Provenance: each value below was estimated by a machine-learned model emulating the named method, and none was calculated or measured. Some random noise has been added.

The ML-predicted HSE06 prediction for the binding energy (isolated defects minus complex) for neutral pair from neutral constituents of interstitial N next to interstitial N in theta-Al2O3 (C2/m) is 3.4 eV.
Note that the ML-predicted r2SCAN interfacial work of separation for the CuPd (110)/Sr-ended SrVO₃ (001) stack with S at a dose of 1.4e15 cm^-2 between the layers (remark: not checked against measurements) is about 0.8 J m-2.
In ML-predicted r2SCAN, the interface segregation energy (lowest-energy interface site minus semiconductor bulk site) associated with the Ga-on-Si substitution at the interface of Mo₃Si (A15) on Si (111) (remark: an idealized interface) is about -0.6 eV.
Evaluating the pair binding energy for neutral defects (energy released on pairing) for the phosphorus–platinum complex (P(Si)–Pt(i)) in alpha-quartz SiO2 with ML-predicted HSE06 gives about 2.42 eV.
The predicted binding energy (positive if they attract) (between neutral defects) for a pair made of a Co interstitial defect and a substitutional Te dopant ($\mathrm{Co_{i}}$–$\mathrm{Te_{Ge}}$) in diamond-cubic Ge, using ML-predicted HSE06, is 1.22 eV.
The ML-predicted HSE06 binding energy (positive if they attract) (between neutral defects) for Y on Sr's site next to interstitial Li in tetragonal SrTiO3 (I4/mcm) is 1.27 eV.
